Surrogate-model predictions

| Compound | Method | Remark | Ideal work of separation [J/m²] |
|---|---|---|---|
| In(101) [I4/mmm] with a Ni2In3(0001) [P-3m1] overlayer | ML-estimated r2SCAN+rVV10 | - | 1.62 |
| V(110)–Ti-terminated TiB2(0001) (aluminium diboride type) interface | ML-estimated r2SCAN+rVV10 | this method has passed no lab check, and failed one on pairs that react | 4.86 |
| Ir2Si(100) [Pnma] with a Zr(0001) [P63/mmc] overlayer | ML-estimated r2SCAN+rVV10 | - | 5.81 |
| Pnma Sb2Se3(100) on P4/nmm BiOCl(001) | ML-estimated r2SCAN+rVV10 | - | 0.22 |
| TaSb2(001) [C2/m] with a ScGe2(021) [Cmcm] overlayer | ML-estimated r2SCAN+rVV10 | - | 2.41 |
| ScNi2(110) [Fd-3m] with a TaNi3(001) [Pmmn] overlayer | ML-estimated r2SCAN+rVV10 | - | 4.37 |
| Au(111) [Fm-3m] with a V2AlC(0001) [P63/mmc] overlayer | ML-estimated r2SCAN+rVV10 | - | 4.41 |
| LaLuO3(100) [Pnma] with a Hf5Al3N(10-10) [P63/mcm] overlayer | ML-estimated r2SCAN+rVV10 | this method failed a lab check: work of separation | 2.03 |
| Fe(110)–Ti-terminated Ti3AlC2(0001) (312 MAX type) interface | ML-estimated r2SCAN+rVV10 | this method has passed no lab check, and failed one on pairs that react | 4.66 |
| RbBr(100) [Fm-3m] with a ZrSi2(010) [Cmcm] overlayer | ML-estimated r2SCAN+rVV10 | this method failed a lab check: work of separation | 0.28 |
| P63/mmc Tc(10-11) on P6/mmm YSi2(10-11) | ML-estimated r2SCAN+rVV10 | - | 3.75 |
| TlBr(110) [Pm-3m] with a Hf2Ge(211) [I4/mcm] overlayer | ML-estimated r2SCAN+rVV10 | this method failed a lab check: work of separation | 1.05 |
| K2SiF6(110) [Fm-3m] with a CuGaSe2(110) [I-42d] overlayer | ML-estimated r2SCAN+rVV10 | - | 0.26 |
| Fm-3m Al(100) on I41md TaP(101) | ML-estimated r2SCAN+rVV10 | - | 2.59 |
| TeO2(100) [P41212] with a ZrH2(101) [I4/mmm] overlayer | ML-estimated r2SCAN+rVV10 | this method failed a lab check: work of separation | 1.81 |
| P4mm PbTiO3(210) on I-42d CdSnAs2(110) | ML-estimated r2SCAN+rVV10 | - | 0.87 |
| Im-3m Ra(110) on Fm-3m Au(100) | ML-estimated r2SCAN+rVV10 | - | 2.09 |
| LuPO4(100) [I41/amd] with a TaSe3(10-1) [P21/m] overlayer | ML-estimated r2SCAN+rVV10 | this method failed a lab check: work of separation | 0.26 |
| ZnF2(100) [P42/mnm] with a Cu3Ge(100) [Pmmn] overlayer | ML-estimated r2SCAN+rVV10 | this method failed a lab check: work of separation | 0.56 |
| Y3GaO6(110) [Cmc21] with a LiPd(0001) [P-6m2] overlayer | ML-estimated r2SCAN+rVV10 | this method failed a lab check: work of separation | 1.3 |
| Li3NbO4(110) [I-43m] with a Ti3AlN(110) [Pm-3m] overlayer | ML-estimated r2SCAN+rVV10 | this method failed a lab check: work of separation | 2.1 |
| ThS2(100) [Pnma] with an Au(111) [Fm-3m] overlayer | ML-estimated r2SCAN+rVV10 | this method failed a lab check: work of separation | 0.69 |
| NdCd(110) [Pm-3m] with a Co2MnGe(110) [Fm-3m] overlayer | ML-estimated r2SCAN+rVV10 | - | 3 |
| Ti2InN(0001) [P63/mmc] with a Ni3Se2(10-11) [R32] overlayer | ML-estimated r2SCAN+rVV10 | - | 3.54 |
| P63/mmc NbSe2(0001) on P63mc CdSe(10-10) | ML-estimated r2SCAN+rVV10 | this method failed a lab check: work of separation | 0.3 |
| Ag(110) [Fm-3m] with a MnSb(10-10) [P63/mmc] overlayer | ML-estimated r2SCAN+rVV10 | - | 1.65 |
| CdS(10-10) [P63mc] with a MoP(10-10) [P-6m2] overlayer | ML-estimated r2SCAN+rVV10 | this method failed a lab check: work of separation | 0.87 |
| InP(100) [F-43m] with a HfTe3(001) [P21/m] overlayer | ML-estimated r2SCAN+rVV10 | this method failed a lab check: work of separation | 0.4 |
| Zr(0001)–Zr-terminated Zr2SnC(0001) (211 MAX type) interface | ML-estimated r2SCAN+rVV10 | this method has passed no lab check, and failed one on pairs that react | 3.48 |
| P-6m2 TaN(10-11) on R-3m KLaO2(10-14) | ML-estimated r2SCAN+rVV10 | this method failed a lab check: work of separation | 1.88 |
| PrMg(111) [Pm-3m] with a PtCoO2(0001) [R-3m] overlayer | ML-estimated r2SCAN+rVV10 | - | 5.32 |
| LaSeF(10-10) [P63/mmc] with a LuS(100) [Fm-3m] overlayer | ML-estimated r2SCAN+rVV10 | this method failed a lab check: work of separation | 0.79 |